Surrogate-model predictions

hexagonal NbN(101̄1) on top of SnO₂(100) by estimated r²SCAN+rVV10 (remark: this method failed a lab check: work of separation) -> work of separation (WoS) 3.8 J m-2